Surrogate-model predictions

[estimated r2SCAN+rVV10] Ti8C5(01-15) (R-3m) deposited on HoRh(100) (Pm-3m): work of interfacial separation = 3.96 J m-2
[estimated r2SCAN+rVV10] Ta(100) (Im-3m) deposited on MoO2(100) (P21/c): work of interfacial separation = 3.2 J m-2
[estimated r2SCAN+rVV10] film of RuAl(110) on HfC(001) (remark: this method has passed no lab check, and failed one on pairs that react): work of separation (WoS) = 3.14 J m-2
[estimated r2SCAN+rVV10] HfSiO4(110) (I41/amd) deposited on K2PtS2(011) (Immm): work of interfacial separation = 0.41 J m-2
[estimated r2SCAN+rVV10] Pm-3m TbMg(100) on Fd-3m LuRh2(100): work of interfacial separation = 3.76 J m-2
[estimated r2SCAN+rVV10] LaCu2(10-11) (P6/mmm) deposited on AlAs(111)A (F-43m) (remark: this method failed a lab check: work of separation): work of interfacial separation = 1.69 J m-2
[estimated r2SCAN+rVV10] TiSi2(010) (Fddd) deposited on YSe(100) (Fm-3m): work of interfacial separation = 1.49 J m-2
[estimated r2SCAN+rVV10] film of Ru(0001) on B-terminated Mo2B(001) (remark: this method has passed no lab check, and failed one on pairs that react): work of separation (WoS) = 5.05 J m-2
[estimated r2SCAN+rVV10] Pd3B(110) (Pnma) deposited on ZrRu(110) (Pm-3m): work of interfacial separation = 4.06 J m-2
[estimated r2SCAN+rVV10] Ti5Si4(100) (P41212) deposited on Cu2O(110) (Pn-3m) (remark: this method failed a lab check: work of separation): work of interfacial separation = 3.41 J m-2
[estimated r2SCAN+rVV10] SmRh(100) (Pm-3m) deposited on KYS2(0001) (R-3m) (remark: this method failed a lab check: work of separation): work of interfacial separation = 0.78 J m-2
[estimated r2SCAN+rVV10] Ba(110) on PdSi(111) (MnP structure) (remark: this method has passed no lab check, and failed one on pairs that react): work of separation (WoS) = 2.12 J m-2
[estimated r2SCAN+rVV10] WSe2(0001) (P63/mmc) deposited on Bi2Te3(0001) (R-3m): work of interfacial separation = 0.27 J m-2
[estimated r2SCAN+rVV10] HoRh(111) (Pm-3m) deposited on AuSn(10-11) (P63/mmc): work of interfacial separation = 2.85 J m-2
[estimated r2SCAN+rVV10] LaGa2(0001) (P6/mmm) deposited on VNi3(112) (I4/mmm): work of interfacial separation = 3.74 J m-2
[estimated r2SCAN+rVV10] Fddd TiSi2(010) on C2/m TiO(20-1): work of interfacial separation = 2.3 J m-2
[estimated r2SCAN+rVV10] Nb5Si3(110) (I4/mcm) deposited on Co(110) (Fm-3m): work of interfacial separation = 4.34 J m-2
[estimated r2SCAN+rVV10] RuAl(100) (Pm-3m) deposited on InGaSb2(001) (P-4m2) [zincblende (100)] (remark: this method failed a lab check: work of separation): work of interfacial separation = 3.75 J m-2
[estimated r2SCAN+rVV10] CoAl(110) on Zr-ended SrZrO3(010) (orthorhombic perovskite structure) (remark: this method failed a lab check: a work of adhesion's change between two substrates): work of separation (WoS) = 1.32 J m-2
[estimated r2SCAN+rVV10] P6/mmm TaB2(0001) on I-42d AgGaSe2(103) (remark: this method failed a lab check: work of separation): work of interfacial separation = 2.82 J m-2
[estimated r2SCAN+rVV10] Pt2B(0001) (P63/mmc) deposited on FeAs2(001) (Pnnm) (remark: this method failed a lab check: work of separation): work of interfacial separation = 2.99 J m-2
[estimated r2SCAN+rVV10] film of Ga(010) on 4H-type SiC(10−10) (remark: this method failed its lab check): work of separation (WoS) = 2.88 J m-2
[estimated r2SCAN+rVV10] V3Sb(100) (Pm-3n) deposited on AlP(100) (F-43m) (remark: this method failed a lab check: work of separation): work of interfacial separation = 2.96 J m-2
[estimated r2SCAN+rVV10] Co2MnSi(110) (Fm-3m) deposited on GeSe(100) (Pnma) (remark: this method failed a lab check: work of separation): work of interfacial separation = 1.37 J m-2